ML-r2SCAN predicts that Hf2Mg16Al12CoP2 (space group P63/mmc) has a plasma frequency of 2.77 eV.
ML-r2SCAN predicts that YHf7S12 (yttrium hafnium sulfide) (space group P3m1) (remark: without LO-TO splitting) has a highest Γ-point phonon frequency of 370 cm-1.
ML-r2SCAN predicts that Au2AgAl (space group Imm2) has an E_f of -0.22 eV per atom.
ML-HSE06 predicts that the (10-11) surface of CrO3 (space group R-3c) (from the bulk band edges) has a VBM depth below vacuum of 9.23 eV.
ML-r2SCAN with HSE06 band edges gives TaNi2Ga on O-terminated diamond(110) (remark: this method failed a lab check) a Schottky barrier to the conduction band of 3.35 eV.
ML-PBEsol gives Co5Ga3Ge2 (cobalt gallium germanide) (space group P2_1) an E_f of -0.27 eV per atom.
ML-r2SCAN+rVV10 with HSE06 band edges gives the Ni (111)/SnO2 (110) interface a Schottky barrier to the conduction band of -0.07 eV.
ML-r2SCAN+rVV10 predicts that TiIr2RuO8 (titanium iridium ruthenium oxide) (space group Immm) has an estimated band gap Eg of 0.00 eV.
ML-r2SCAN predicts that the (1 1 1) facet of intermetallic Ac2HgCd (space group Fm-3m) has a work function of 2.95 eV.
an ML model of a dielectric-dependent hybrid+SOC predicts that the interface of β-Al0.75In0.5Ga0.75O3 with β-(In0.125Ga0.875)2O3 on β-Al0.75In0.5Ga0.75O3(010) (remark: this method failed a lab check) has a conduction band lineup (second layer measured from the first layer) of -0.23 eV.
ML-r2SCAN+U gives MgSrGeH6 (space group P-31c) an E_f of -0.33 eV per atom.
ML-r2SCAN with HSE06 band edges gives an O-site vacancy (VO) in Y12GeO20 (space group I23) (Δμ at the growth limit of lowest defect ΔHf) (remark: further charges may be stable) a defect formation energy at mid-gap of 1.05 eV.
ML-r2SCAN+rVV10 gives the W (110)/TiB (210) interface (remark: this method failed a lab check) a work of separation (WoS) of 5.08 J/m².
ML-r2SCAN predicts that K5BPtF12 (space group P2/m) has a static dielectric constant of 5.41.
ML-DD-RSH-CAM gives O vacancy in LaMnSbO6 (space group Pna21) (remark: further charges may be stable) a trap level Et − Ev (0/+) of 2.89 eV.
ML-r2SCAN gives amorphous Al43La35Fe22 oxide (remark: a learned potential made the glass) a form. energy of -3.17 eV per atom.
ML-HSE06 predicts that Ga2HgSeICl5 (space group C2/m) has an estimated band gap Eg of 3.15 eV.
ML-HSE06 gives Y3ScAuSe6 (yttrium scandium gold selenide) (space group R-3c) an estimated band gap Eg of 0.16 eV.
ML-r2SCAN predicts that amorphous Hf42Zr35Si23 oxide (remark: a learned potential made the glass) has an εs of 15.9.
ML-r2SCAN predicts that VCoSi on InP(001) has an interfacial energy σ of 1.29 J/m².
ML-r2SCAN+U and PBEsol+U predicts that Cu2Ge3O8 (space group Pmn2_1) has a static dielectric constant of 12.3.
ML-r2SCAN predicts that amorphous Ca59B11Se30 (remark: a learned potential made the glass; the modulus is about 15% above a fully relaxed glass's) has a Young's modulus of 31.8 GPa.
ML-HSE06 predicts that LaIrPtGe2 (lanthanum iridium platinum germanide) (space group P4/nmm) has an estimated band gap Eg of 0.00 eV.
ML-r2SCAN+rVV10 predicts that the (0 1 0) facet of CuBaAsSe3 (space group P2_1/m) has a VBM depth below vacuum of 4.16 eV.